Machine-learning estimates, not calculations

| crystal | case | method | remark | -3/-4 transition level relative to the CBM (downward) [eV] |
|---|---|---|---|---|
| monoclinic HfO2 | O on the Hf sublattice as a nearest neighbour of Lu on the Hf sublattice | ML-estimated HSE06 | shallow levels aren't counted | 1.17 |